Estimated by a model fitted to DFT

Compound  Space group  Case  Functional  Result
monoclinic Ga2O3  -  nearest-neighbour configuration of Be at an interstitial site and an extra H atom between lattice sites  ML-predicted HSE06  E_B (neutral) 0.45 eV
monoclinic ZrO2  -  substitutional I on the O site immediately neighbouring the K-on-Zr substitution  surrogate HSE06  binding energy for E_F pinned at the host's own trapped hole's level 0.85 eV
zinc-blende SiC  -  Se_C substitutional defect and the S_C substitutional defect on neighbouring sites  ML-HSE06  fixed-charge binding energy (q = +3) -1.32 eV
o-HfO2  Pca21  nearest-neighbor pair of interstitial H and substitutional Mo on the Hf sublattice  estimated HSE06  energy lowering upon pairing, Mo_Hf(0) + H_i(+1) → Mo_Hf–H_i(+1) 0.1 eV
wurtzite AlN  P63mc  sulfur in place of one nitrogen atom paired with a Li_i interstitial  ML-estimated HSE06  complex binding energy, S_N(0) + Li_i(+1) → S_N–Li_i(+1) 0.26 eV
wurtzite GaN  P63mc  interstitial Fe next to interstitial Li  estimated HSE06  complex binding energy for total charge +2 -0.29 eV
HfSiO4  I41/amd  C_Hf-Zr_Si pair  ML-estimated HSE06  binding energy (positive if they attract) (C_Hf(-3) + Zr_Si(0) → C_Hf–Zr_Si(-3)) 1.62 eV
alpha-Al2O3  R-3c  complex of Ge on the Al site and a Na atom at an interstitial site  ML-HSE06  stabilization energy of the pair in Ge_Al(-1) + Na_i(-1) → Ge_Al–Na_i(-2) 1.99 eV
rhombohedral LaAlO3  -  Al on O's site next to S on O's site  estimated HSE06  binding energy of the pair in charge state +1 0.99 eV
zinc-blende GaAs  F-43m  Li_Ga-Cu_i pair  surrogate HSE06  binding energy with pair and constituents neutral 2.12 eV
ZB InP  -  Sb at a site normally held by In directly beside the Cu interstitial  ML-predicted HSE06  binding energy of the +1 complex -0.01 eV
zinc-blende BAs  -  Li_B-Si_B complex  surrogate HSE06  fixed-charge binding energy (q = 0) 0.62 eV
α-quartz SiO2  -  nearest-neighbor pair of Sc on the Si site and a Ge atom occupying a Si site  surrogate HSE06  complex binding energy, Ge_Si(0) + Sc_Si(0) → Ge_Si–Sc_Si(0) 0.11 eV
diamond  -  Ni interstitial beside a Ge atom occupying a C site  surrogate HSE06  binding energy for all-neutral constituents 0.24 eV
bulk hexagonal BN  -  C_B-Ga_B pair  ML-estimated HSE06  binding energy (positive if they attract) (C_B(0) + Ga_B(-1) → C_B–Ga_B(-1)) 0.77 eV
ZrSiO4  I41/amd  Y on Si's site next to interstitial vanadium (V, which isn't a vacancy)  ML-estimated HSE06  association energy (Fermi level at the valence band maximum, positive if bound) -0.01 eV
cubic Y2O3  -  P_O-Li_i complex  estimated HSE06  binding energy for all-neutral constituents 3.22 eV
bixbyite Sc2O3  -  Ni on Sc's site next to interstitial Fe  surrogate HSE06  binding energy (Fermi level at the conduction band's bottom) 0.95 eV
germanium  -  extra, interstitial Fe atom beside Sb on the Ge site  ML-estimated HSE06  defect-pair binding energy for Sb_Ge(+1) + Fe_i(+1) → Sb_Ge–Fe_i(+2) -0.28 eV
α-quartz GeO2  P3121  Ba at a site normally held by Ge with a single Mg atom replacing Ge as its nearest neighbour  ML-HSE06  binding energy (positive if they attract) (Fermi level at the conduction band's bottom) -1.74 eV
tetragonal SrTiO3  I4/mcm  1NN complex of substitutional Cd on the Ti site with the Mg-on-Sr substitution  surrogate HSE06  defect-pair binding energy for Cd_Ti(0) + Mg_Sr(0) + h⁺ → Cd_Ti–Mg_Sr(+1) 0.44 eV
bixbyite In2O3  -  Se on O's site next to a vacancy of In  estimated HSE06  binding energy, neutral complex from neutral partners 3.26 eV
wurtzite ZnO  P63mc  Be_Zn substitution paired with Hf on the Zn site  ML-estimated HSE06  energy released by the reaction Be_Zn(0) + Hf_Zn(+2) → Be_Zn–Hf_Zn(+2) 0.16 eV
Hf0.5Zr0.5O2 in hafnia's polar orthorhombic form, with Hf and Zr in alternate (001) planes  -  Y on the Hf site beside As on the Hf site  estimated HSE06  binding energy for As_Hf(+1) + Y_Hf(0) → As_Hf–Y_Hf(+1) 0.36 eV
hexagonal La2O3  -  1NN complex of Sc at a site normally held by La with the Na-on-La substitution  surrogate HSE06  binding energy (positive if they attract) (Na_La(-2) + Sc_La(0) → Na_La–Sc_La(-2)) 0.16 eV
InGaZnO4  P2/m  Ca on In's site next to Mg on In's site, an ordered alloy  ML-HSE06  binding energy (Fermi level at the valence band's top) 0.48 eV
β-Si3N4  -  nearest-neighbor pair of S at a N site and O at a N site  ML-estimated HSE06  energy released by the reaction O_N(-1) + S_N(+1) → O_N–S_N(0) 1.32 eV
zinc-blende AlAs  -  first-neighbour pair formed by one Ag atom in place of a host Al atom and a single P atom replacing Al  ML-HSE06  energy lowering upon pairing, Ag_Al(-2) + P_Al(+2) → Ag_Al–P_Al(0) 1.51 eV
diamond cubic Si  -  one Ni atom in an interstitial position next to a single P atom replacing Si  ML-HSE06  fixed-charge binding energy (q = +1) -0.08 eV
alpha-BeO  -  S on O's site next to interstitial Cu  ML-HSE06  binding energy for all-neutral constituents 0.95 eV
sphalerite-type CdTe  -  Y on Cd's site next to interstitial O  ML-estimated HSE06  binding energy for Y_Cd(+1) + O_i(0) → Y_Cd–O_i(+1) 0.31 eV
2H-MoS2  -  P_S substitutional defect next to a single Hf atom replacing Mo  ML-predicted HSE06  fixed-charge binding energy for Hf_Mo(0) + P_S(-1) + h⁺ → Hf_Mo–P_S(0) 0.4 eV